ML estimates for real and hypothetical materials (not calculations).

compound  symmetry  system  theory  remark  result
TiNi3 on top of Si(110), with Er segregated at the interface  -  -  ML-DFT-r2SCAN  -  energy per unit interface area 0.0 J/m^2
trigonal SrPdPuO6  P312, #149  -  ML-DFT-r2SCAN  -  B0 95 GPa
MoTaSe3  R-3c  -  ML-r2SCAN+U  -  estimated band gap Eg 0.0 eV
trigonal Sr2Ca4La  P3m1, #156  (01-13) surface plane  ML-DFT-r2SCAN  -  surface energy per unit area 0.5 J/m^2
tetragonal BeB2S4  P4_2/m, #84  -  ML-DFT-r2SCAN  without LO-TO splitting  top zone-centre optical mode 831 cm-1
CoAl(110) on ZnGa2O4(001) (spinel structure)  -  -  ML-r2SCAN+rVV10  this method failed a lab check  ideal work of separation (W_sep) 1.4 J/m^2
tetragonal Y4Rh3In  P4/mmm, #123  interchange of one Y atom and one Rh atom, charge: 0  ML-DFT-r2SCAN  -  ΔE for site exchange of a nearby atom pair 2.5 eV
Mg15In3Au2  Pm-3n  -  ML-DFT-r2SCAN  -  estimated band gap Eg 0.0 eV
CuAlO2(10-10) [P6_3/mmc] on a Cu3TaTe4(110) [P-43m] substrate  -  -  ML-r2SCAN+rVV10 with HSE06 band edges  -  valence-band edge of CuAlO2 above that of Cu3TaTe4 -1.6 eV
rhombohedral PdSe7O16  R-3m, #166  C substituting for O, in the growth that favours it most  ML-r2SCAN with HSE06 band edges  further charges may be stable  midgap formation energy 6.1 eV
monoclinic RbKTlCl3  P2_1/m, #11  -  ML-DFT-r2SCAN  -  shear modulus of elasticity 6 GPa
triclinic C12H9BrN4O  P-1, #2  -  ML-DFT-HSE06  -  estimated band gap Eg 3.5 eV